These calculated values have been blurred a little, so none is exact.

Next is diffusion of interstitial helium in indium oxide (Ia-3, bixbyite, charge state 0), where approximate hybrid DFT (HSE06) puts the migration barrier (in all three dimensions) at about 0.94 eV.
Within the approximate hybrid DFT (HSE06) approximation, the migration barrier (within the (0 0 1) plane) for Ar migration by the interstitial mechanism in Al2O3 (R-3c, corundum, charge 0) (remark: The lowest form's or the saddle's largest moves, in the smaller cell and then in HSE06, add up to over 0.8 Å, so HSE06's value is less sure) takes the value 1.13 eV.
The approximate hybrid DFT (HSE06) prediction for the migration barrier (in all three dimensions) of oxygen-vacancy-assisted migration of oxygen-site nitrogen in YAG (Ia-3d, garnet, charge state +1) is 1.3 eV.
The migration barrier (in all three dimensions) for diffusion of interstitial titanium in zinc selenide (F-43m, zinc-blende, charge state +1, unpaired electrons: 3) (remark: The search reached its limit of time before it had tried every likely hop, so a lower path is likelier than usual; If the spin changes on the way, to 1 unpaired electrons, the barrier in r2SCAN could be as low as 1.28 eV), according to approximate hybrid DFT (HSE06), is 1.99 eV.
What does approximate hybrid DFT (HSE06) give for the migration barrier (within the (0 0 1) plane) of Mn migration by the interstitial mechanism in La2O3 (P-3m1, hexagonal, charge +2, unpaired electrons: 5) (remark: The lowest form's or the saddle's largest moves, in the smaller cell and then in HSE06, add up to over 0.8 Å, so HSE06's value is less sure)? about 0.24 eV.
